Surrogate-model predictions

Crystal & Theory & Remark & Ideal work of separation [J m-2] \\
\hline
WB(112) grown on ZrTe$_{3}$(001) & ML-estimated r2SCAN+rVV10 & - & 1.18 \\
Ni$_{3}$Si(110) grown on Ag(110) & ML-estimated r2SCAN+rVV10 & - & 3.12 \\
CuPd(110)/MoN(10$\bar{1}$1) (δ-MoN structure) & ML-estimated r2SCAN+rVV10 & this method has passed no lab check, and failed one on pairs that react & 3.17 \\
Pd$_{2}$Si(10$\bar{1}$0) grown on Nb$_{21}$S$_{8}$(100) & ML-estimated r2SCAN+rVV10 & - & 3.16 \\
Ir(001)/BaO-terminated BaTiO$_{3}$(001) (cubic perovskite structure) & ML-estimated r2SCAN+rVV10 & this method failed a lab check: a work of adhesion's change between two substrates & 1.05 \\
hexagonal CdS(10$\bar{1}$0) grown on CsN$_{3}$(110) & ML-estimated r2SCAN+rVV10 & - & 0.12 \\
Fm-3m PbF2(111) on P21/m V2O5(001) & ML-estimated r2SCAN+rVV10 & - & 0.25 \\
tetragonal YSi$_{2}$(001) grown on TaP(103) & ML-estimated r2SCAN+rVV10 & - & 1.87 \\
R-3m Pt3Te4(0001) on Pm-3n V3Si(100) & ML-estimated r2SCAN+rVV10 & - & 2.19 \\
Pm-3m Ni3Si(100) on Im-3m W(110) & ML-estimated r2SCAN+rVV10 & - & 5.6 \\
Ta$_{5}$Si$_{3}$(101) grown on Tm(10$\bar{1}$0) & ML-estimated r2SCAN+rVV10 & - & 3.48 \\
NaO(10$\bar{1}$0) grown on Ba$_{3}$SiO$_{5}$(001) & ML-estimated r2SCAN+rVV10 & - & 0.93 \\
Co$_{2}$FeAl(110) grown on Cr(100) & ML-estimated r2SCAN+rVV10 & - & 3.92 \\
Ti(0001) grown on OsAs$_{2}$(101) & ML-estimated r2SCAN+rVV10 & this method failed a lab check: work of separation & 4.48 \\
GdInO$_{3}$(10$\bar{1}$0) grown on YInO$_{3}$(10$\bar{1}$0) & ML-estimated r2SCAN+rVV10 & - & 3.11 \\
HoNiSb(110) grown on CsPbCl$_{3}$(110) & ML-estimated r2SCAN+rVV10 & - & 1.1 \\